Predictions of a model fitted to DFT

Task: estimate the ML-r2SCAN+rVV10 result for a dilute In solute in As in R-3m.
Answer: heat of solution from its element 0.38 eV

Q: What does ML-r2SCAN give for GeIn2 in P6_3/mmc?
A: The resistivity at 300 K is 23.2 μΩ cm.